Estimates for ideal, clean interfaces

ML-estimated r²SCAN+rVV10 run on Te₂O₅(101̄) (P2₁) with an YSi₂(112̄0) (P6/mmm) overlayer (remark: this method failed a lab check: work of separation) finished: W_sep = 2.79 J m⁻²
ML-estimated r²SCAN+rVV10 run on Cu(110) (Fm3̄m) with an IrGe(001) (Pnma) overlayer finished: W_sep = 2.88 J m⁻²
ML-estimated r²SCAN+rVV10 run on P63/mmc TiSe(10-10) on Fm-3m K2S(111) (remark: this method failed a lab check: work of separation) finished: W_sep = 0.22 J m⁻²
ML-estimated r²SCAN+rVV10 run on RuAl(100) (Pm3̄m) with a TaN(112̄0) (P6̄2m) overlayer finished: W_sep = 4.77 J m⁻²